At the ML-r²SCAN level, Al₂V₂ReAu₈ [I4/m] shows a resistivity ρ at 300 K of 51 μΩ-cm. According to ML-r2SCAN+rVV10, C₈H₈N₂S₂ [P6₃/mmc] has an effective mass of holes of 4.4 m_0.